Learned estimates of DFT results for known or invented materials (not simulated directly):

Within ML-DFT-r2SCAN, ScAlAu4In2 [R-3m] is found to have a transverse sound speed of 1.170 km/s.